Estimated by a model fitted to DFT

{"formula": "trigonal Ti6O (10-10)/monoclinic ZnWO4 (010) stack", "xc": "estimated r2SCAN+rVV10", "remark": "this method failed a lab check: work of separation", "work of separation W_sep [J/m²]": 2.89}
{"formula": "rhombohedral InSe (0001)/tetragonal AlInP2 (100) [zincblende (110)] stack", "xc": "estimated r2SCAN+rVV10", "work of separation W_sep [J/m²]": 0.21}
{"formula": "tetragonal Hf3Si2 (110)/hexagonal La (0001) stack", "xc": "estimated r2SCAN+rVV10", "work of separation W_sep [J/m²]": 3.12}
{"formula": "cubic Cu (110)/orthorhombic Sr3SiO (100) stack", "xc": "estimated r2SCAN+rVV10", "remark": "this method failed a lab check: work of separation", "work of separation W_sep [J/m²]": 1.52}
{"formula": "hexagonal TaSi2 (10-10)/cubic YPtSb (110) stack", "xc": "estimated r2SCAN+rVV10", "remark": "this method failed a lab check: work of separation", "work of separation W_sep [J/m²]": 2.78}
{"formula": "Pnma TiSi(001) on P-6m2 LiPd(0001)", "xc": "estimated r2SCAN+rVV10", "work of separation W_sep [J/m²]": 3.21}
{"formula": "Fm-3m NaH(100) on I4/mmm Dy2O2Te(101)", "xc": "estimated r2SCAN+rVV10", "work of separation W_sep [J/m²]": 0.45}
{"formula": "P21/c Pt5Se4(001) on F-43m CdS(110)", "xc": "estimated r2SCAN+rVV10", "remark": "this method failed a lab check: work of separation", "work of separation W_sep [J/m²]": 0.58}
{"formula": "orthorhombic NiB (110)/rhombohedral IrF3 (10-14) stack", "xc": "estimated r2SCAN+rVV10", "remark": "this method failed a lab check: work of separation", "work of separation W_sep [J/m²]": 2.7}
{"formula": "orthorhombic Zr2Se (010)/hexagonal Er (10-11) stack", "xc": "estimated r2SCAN+rVV10", "work of separation W_sep [J/m²]": 2.68}
{"formula": "C2/m CoGe(100) on Pnnm Bi2O2S(021)", "xc": "estimated r2SCAN+rVV10", "remark": "this method failed a lab check: work of separation", "work of separation W_sep [J/m²]": 1}
{"formula": "Cmme Pb2OClF(010) on Pnma YCuS2(100)", "xc": "estimated r2SCAN+rVV10", "work of separation W_sep [J/m²]": 0.7}
{"formula": "Pm-3m ScPt(110) on R-3m CsICl2(10-11)", "xc": "estimated r2SCAN+rVV10", "remark": "this method failed a lab check: work of separation", "work of separation W_sep [J/m²]": 2.13}
{"formula": "hexagonal Cd (0001)/cubic FeNi3 (111) stack", "xc": "estimated r2SCAN+rVV10", "work of separation W_sep [J/m²]": 2.28}
{"formula": "cubic Co (111)/tetragonal Mo2N (100) stack", "xc": "estimated r2SCAN+rVV10", "work of separation W_sep [J/m²]": 3.78}
{"formula": "tetragonal V3S (110)/tetragonal Ti4O5 (001) stack", "xc": "estimated r2SCAN+rVV10", "work of separation W_sep [J/m²]": 2.36}